Compound & Symmetry & Case & Theory & HSE06 ΔE$_{ads}$(H) [eV] \\
\hline
Li4TiS4 & P-1 & (010) surface & an ML model of the study of adsorption in HSE06 (starting from r2SCAN+rVV10's structures) & 0.93 \\